Ba$_2$HoB$_2$O$_6$Br (P2$_1$/m) / ML-DFT-r2SCAN / effective mass of electrons 0.85 mₑ
MnNaRbSi$_4$O$_{10}$ (P-1) / ML-r2SCAN+U / effective mass of electrons 0.50 mₑ
Cs3K3Rb4Tc2O12 (P1) / ML-DFT-r2SCAN / effective mass of electrons 4.1 mₑ
GaCo$_8$O$_{16}$Rh$_3$F$_4$ (P1) / ML-r2SCAN+U, without spin-orbit coupling, over all directions / effective mass of electrons 3.5 mₑ
Sr$_2$SiAg$_2$Se$_3$S$_4$ (Amm2) / ML-r2SCAN+rVV10 / effective mass of electrons 0.39 mₑ
Rb2MgBr4 (I4/mmm) / ML-r2SCAN+rVV10 / effective mass of electrons 0.37 mₑ
RhLiKF$_5$ (C2/c) / ML-DFT-r2SCAN / effective mass of electrons 2.76 mₑ
MoCaO$_4$ (Pbcn) / ML-DFT-r2SCAN / effective mass of electrons 4.1 mₑ
Rh$_5$FrS$_8$ (C2/m) / ML-r2SCAN+rVV10 / effective mass of electrons 1.50 mₑ
InYMg$_2$S$_5$ (Cmc2$_1$) / ML-r2SCAN+rVV10 / effective mass of electrons 0.48 mₑ
ZrPdK$_4$O$_6$ (C2) / ML-DFT-r2SCAN / effective mass of electrons 5.2 mₑ
IrPO (P2$_1$3) / ML-DFT-r2SCAN / effective mass of electrons 0.94 mₑ
MnZn$_4$Te$_5$ (Cm) / ML-DFT-r2SCAN / effective mass of electrons 1.08 mₑ
Si$_{13}$H$_9$ClN$_2$O$_4$ (P-1) / ML-r2SCAN+rVV10 / effective mass of electrons 2.13 mₑ
Ga$_{16}$Cd$_3$ZnMn$_4$S$_{32}$ (C2/m) / ML-DFT-r2SCAN / effective mass of electrons 0.31 mₑ
Sr$_{14}$As$_7$WI$_7$Cl$_6$ (P1) / ML-r2SCAN+rVV10 / effective mass of electrons 1.97 mₑ
K2Mg2Mo3F17 (P-4) / ML-r2SCAN+U / effective mass of electrons 20.4 mₑ
ReZn$_2$Zr$_2$LiSiN$_8$ (Pmn2$_1$) / ML-DFT-r2SCAN / effective mass of electrons 1.53 mₑ
C10H8Cl2N2S2Sn (C2/c) / ML-r2SCAN+rVV10 / effective mass of electrons 4.0 mₑ
Hf$_3$Gd$_4$O$_{12}$ (P2) / ML-r2SCAN+U / effective mass of electrons 3.8 mₑ
Al$_6$Ca$_4$PoO$_{12}$ (I-43m) / ML-DFT-r2SCAN / effective mass of electrons 0.39 mₑ
HfBrF$_9$ (P2$_1$/c) / ML-r2SCAN+rVV10 / effective mass of electrons 8.2 mₑ
Tl6SeS2 (P-1) / ML-r2SCAN+rVV10 / effective mass of electrons 0.34 mₑ
InCo$_2$CuS$_4$ (I-42m) / ML-DFT-r2SCAN / effective mass of electrons 1.71 mₑ
Mo$_2$AgLiRb$_2$Cl$_{12}$ (Imm2) / ML-r2SCAN+rVV10 / effective mass of electrons 4.4 mₑ
NpNb3SBr2Cl10 (No. 2) / ML-r2SCAN+rVV10 / effective mass of electrons 13.1 mₑ
C4H14N2O16Te6Zn2 (P-1) / ML-r2SCAN+rVV10 / effective mass of electrons 2.10 mₑ
FeTaPtS6 (P42nm) / ML-r2SCAN+U / effective mass of electrons 0.96 mₑ
VCoCa$_{14}$O$_{16}$ (Pmmm) / ML-r2SCAN+U / effective mass of electrons 10.2 mₑ
Mo$_2$WSe$_4$O$_2$ (P3m1) / ML-r2SCAN+rVV10 / effective mass of electrons 0.61 mₑ
GaCo$_2$Ta$_2$Sb (I-42d) / ML-DFT-r2SCAN / effective mass of electrons 1.08 mₑ
Np$_3$NaO$_8$ (P-43m) / ML-DFT-r2SCAN / effective mass of electrons 5.3 mₑ